ML-r²SCAN+rVV10 with HSE06 band edges gives the Mg (10-10)/Bi2Se3 monolayer junction (remark: this method failed a lab check) a Schottky barrier Φn of -0.87 eV. ML-r2SCAN gives a (100) slab of Cs2MoO4 (Pnma) (from the bulk band edges) an ionization potential of 6.23 eV. ML-r2SCAN predicts that O in the Al matrix (T = 550 K) has a segregation free energy at grain boundaries (ΔF_seg) of -0.33 eV. ML-r2SCAN predicts that a (110) slab of Ca2CuF6 (Cmce) has a surface energy per unit area of 0.66 J m⁻². ML-r2SCAN gives MgSc2S3 (Immm) a formation enthalpy of -1.94 eV/atom. ML-r2SCAN predicts that a (10-1) slab of TlAg(SO4)2 (C2/m) has an ionization potential of 7.38 eV. ML-r2SCAN gives Ca8GaSn2 (C2/m) a formation enthalpy of -0.46 eV/atom. ML-r2SCAN gives BaMg8Al4 (I4/mmm) a free-carrier plasma frequency of 4.61 eV. ML-r²SCAN+U and HSE06 gives Zn2FeWO6 (P21/c) a total (electronic + ionic) dielectric constant of 30.4. ML-HSE06 with spin–orbit coupling gives the ZnTe/AlAs1−xSbx (x = 0.875) heterojunction, (001) orientation, at the in-plane lattice constant of ZnTe (remark: this method failed a lab check) a valence band lineup (ZnTe measured from AlAs0.125Sb0.875) of -0.31 eV. ML-r²SCAN+rVV10 gives the RuAl (110)/PbI2 monolayer junction a work of adhesion W_adh for rigid separation of 1.23 J m⁻². ML-r2SCAN gives BeB2ON2 (Cmc21) an ε∞ of 3.93. ML-r2SCAN predicts that Ba5ZrCuMoO11 (C2/m) has a hole effective mass mp* of 6.9 m₀. ML-r2SCAN predicts that a dilute Y solute in Hf (P6/mmm) has an E_sol relative to the pure solute element of 0.57 eV. ML-HSE06 gives Te on Ba's site in BaCdGeTe4 (Ama2) (remark: further charges may be stable) a (0/-1) CTL above the VBM of 1.10 eV. ML-r²SCAN+rVV10 with HSE06 band edges predicts that CaWO4 (112) covered by Ni (001) has a Schottky barrier Φn of 1.36 eV. ML-r2SCAN predicts that amorphous SiO2/HfO2 with a dipole layer of Nd oxide (3.6×10¹⁴ cations/cm²) (remark: a learned potential made the glass; this method failed a lab check; the HfO2 is largely crystalline) has a threshold voltage shift of -0.574 V. ML-r²SCAN+rVV10 gives BaTiO3 (100) (P4mm) covered by VNi3 (101) (I4/mmm) (remark: this method failed a lab check) a work of separation of 3.10 J m⁻². ML-r²SCAN+rVV10 predicts that HfC (001) covered by Ag (111) (remark: this method failed a lab check) has a work of separation of 1.71 J m⁻². an ML model of the study of adsorption in HSE06 (starting from r²SCAN's structures) predicts that a (110) slab of PtPbTe (F-43m) has a HSE06 adsorption energy of O of 1.63 eV. ML-HSE06 gives Y5InOs3O16 (P21/c) an estimated band gap of 1.97 eV. ML-r²SCAN+rVV10 predicts that monolayer antimonene on NbC(100) has a work of adhesion W_adh for rigid separation of 0.76 J m⁻². ML-r²SCAN+rVV10 gives Ba2FeTe3 (P21/m) a free-carrier plasma frequency of 0.72 eV. ML-RPBE predicts that the (010) surface of Ag2HgSiSe3S (Cm) has a DFT (RPBE) adsorption energy for F* of 0.01 eV.